Rough figures, taken from calculations and perturbed at random

- zinc-blende GaP, interstitial Zr atom in charge state +1, unpaired electrons: 3: approximate r2SCAN (remark: If the spin changes on the way, to 1 unpaired electrons, the barrier in r2SCAN could be as low as 1.49 eV; If the spin changes on the way, to 1 unpaired electrons, the barrier in HSE06 could be as low as 1.59 eV) migration barrier (in all three dimensions) 2.65 eV
- 3C-SiC, vacancy-mediated Al_Si (V_Si partner), q = -1: approximate r2SCAN (remark: The program warned of excitonic_instability at the lowest form or on the highest hop, so an electronic state may not be the lowest; At the highest saddle the closed shell isn't the lowest electronic state; If the spin changes on the way, to 2 unpaired electrons, the barrier in r2SCAN could be as low as 4.79 eV; If the spin changes on the way, to 2 unpaired electrons, the barrier in HSE06 could be as low as 5.42 eV) activation energy for migration (in all three dimensions) 5.14 eV